Machine-learning estimates, not calculations

Crystal; Theory; Remark; Result
CaTi2O4 (021) on ZrB2 (0001); ML-predicted r2SCAN+rVV10; -; work per unit area to separate the interface into two free surfaces 3.9 J m⁻²
Cu3Au (111) on TiSi (210) (FeB structure); ML-predicted r2SCAN+rVV10; this method has passed no lab check, and failed one on pairs that react; reversible work per unit area to separate the interface into two free surfaces 2.8 J m⁻²
R-3m Bi3Se4(0001) on P3112 V6C5(0001); ML-predicted r2SCAN+rVV10; -; work per unit area to separate the interface into two free surfaces 1.9 J m⁻²
PtSn2 (111) on Mo2B (101); ML-predicted r2SCAN+rVV10; -; work per unit area to separate the interface into two free surfaces 2.5 J m⁻²
P63/mmc Cr2AlC(0001) on Pm-3m Ca3BiN(100); ML-predicted r2SCAN+rVV10; this method failed a lab check: work of separation; work per unit area to separate the interface into two free surfaces 1.9 J m⁻²
Ta (110) on Mo5Si3 (110); ML-predicted r2SCAN+rVV10; -; work per unit area to separate the interface into two free surfaces 4.6 J m⁻²
Ni3S2 (10-11) on MgF2 (110); ML-predicted r2SCAN+rVV10; this method failed a lab check: work of separation; work per unit area to separate the interface into two free surfaces 0.3 J m⁻²
Y2C3 (100) on InGaP2 (112) [zincblende (110)]; ML-predicted r2SCAN+rVV10; this method failed a lab check: work of separation; work per unit area to separate the interface into two free surfaces 1.5 J m⁻²